Output of a DFT surrogate

Ni2FeWO6 (P21/c), Ni_Fe–Fe_Ni double antisite, charge: 0
functional: ML-r²SCAN+U
site-exchange energy for two neighboring atoms: 0.35 eV